Estimated by a model fitted to DFT

When a K–Se defect pair (K_{i}–Se_{Si}) in 4H-SiC is calculated with ML-predicted DFT-HSE06 (remark: shallow levels aren't counted), the transition level above valence band (+2/+1) is 1.47 eV.
When a C–Ag defect pair (C_{i}–Ag_{Hf}) in monoclinic HfZrO4 (space group Pc) (long-range-ordered alloy) is calculated with ML-estimated DFT-HSE06 (remark: shallow levels aren't counted), the transition level above valence band (-1/-2) is 3.7 eV.
When Na on Si's site next to Sn on Si's site in beta-Si3N4 (space group P63/m) is calculated with ML-estimated DFT-HSE06 (remark: shallow levels aren't counted), the transition level above valence band (0/-1) is 0.94 eV.
When a Li–Te defect pair (Li_{i}–Te_{Si}) in Si is calculated with ML-predicted DFT-HSE06 (remark: shallow levels aren't counted), the transition level above valence band (+2/+1) is 0.34 eV.
We ran estimated DFT-HSE06 on a vacancy–Al defect pair (VF–AlCa) in fluorite CaF2 (remark: shallow levels aren't counted) and found that its transition level above valence band (0/-1) is 9 eV.
We ran ML-predicted DFT-HSE06 on a vacancy–Nb defect pair (VAs–NbGa) in GaAs (remark: shallow levels aren't counted) and found that its transition level above valence band (+2/+1) is 0.2 eV.
We ran estimated DFT-HSE06 on a vacancy–Lu defect pair (VAl–LuAl) in AlN (remark: shallow levels aren't counted) and found that its transition level above valence band (-1/-2) is 2.34 eV.
When a Sn–Sc defect pair (SnHf–ScHf) in o-HfO2 (space group Pca2_1) is calculated with surrogate DFT-HSE06 (remark: shallow levels aren't counted), the transition level above valence band (-1/-3) is 4.77 eV.